These calculated values have been blurred a little, so none is exact

{"compound": "diamond cubic Si", "space_group": "Fd-3m", "system": "Au on Si's site next to interstitial F", "method": "approximate HSE06", "transition level ε(0/-1) measured from the VBM [eV]": 1.21}
{"compound": "cubic C", "space_group": "No. 227", "system": "V_{C}", "method": "approximate HSE06", "transition level ε(0/-1) measured from the VBM [eV]": 2.08}
{"compound": "MgO", "space_group": "Fm-3m", "system": "Ti on Mg's site next to a vacancy of O", "method": "approximate HSE06", "transition level ε(+1/0) measured from the VBM [eV]": 4.81}
{"compound": "BN", "space_group": "F-43m", "system": "O on N's site next to interstitial H", "method": "approximate HSE06", "transition level ε(+2/0) measured from the VBM [eV]": 1.53}
{"compound": "monoclinic ordered Hf0.5Zr0.5O2", "space_group": "No. 7", "system": "F_{O}-Sc_{Hf}, ordered arrangement of the alloy atoms", "method": "approximate HSE06", "transition level ε(+1/0) measured from the VBM [eV]": 0.4}
{"compound": "cubic Y2O3", "space_group": "Ia-3", "system": "Ca on Y's site next to Ge on Y's site", "method": "approximate HSE06", "transition level ε(+2/+1) measured from the VBM [eV]": -0.11}
{"compound": "monoclinic HfO2", "space_group": "P21/c", "system": "Si on Hf's site next to interstitial F", "method": "approximate HSE06", "remark": "Si_Hf–F_i(+2) can rearrange into a lower defect; the host may rearrange around Si_Hf–F_i(0); Si_Hf–F_i can rearrange into a lower defect; the host may rearrange around Si_Hf–F_i(+2)", "transition level ε(+2/0) measured from the VBM [eV]": -0.09}
{"compound": "wurtzite AlN", "system": "V_{N}", "method": "approximate HSE06", "transition level ε(0/-1) measured from the VBM [eV]": 4.48}
{"compound": "beta-Ga2O3", "space_group": "No. 12", "system": "Ti_{Ga}", "method": "approximate HSE06", "transition level ε(+1/0) measured from the VBM [eV]": 3.54}
{"compound": "monoclinic ZrO2", "space_group": "P21/c", "system": "N on O's site next to Si on Zr's site", "method": "approximate HSE06", "transition level ε(+3/+2) measured from the VBM [eV]": 2.07}
{"compound": "α-quartz SiO2", "space_group": "P3221", "system": "N on O's site next to S on O's site", "method": "approximate HSE06", "transition level ε(+1/0) measured from the VBM [eV]": 2.73}
{"compound": "2H-WSe2", "space_group": "P63/mmc", "system": "W vacancy", "method": "approximate HSE06", "remark": "at or just beyond a band edge in HSE06", "transition level ε(+1/0) measured from the VBM [eV]": -0.53}
{"compound": "wurtzite ZnO", "space_group": "P63mc", "system": "Cl on O's site next to a vacancy of Zn", "method": "approximate HSE06", "transition level ε(+1/0) measured from the VBM [eV]": 0.79}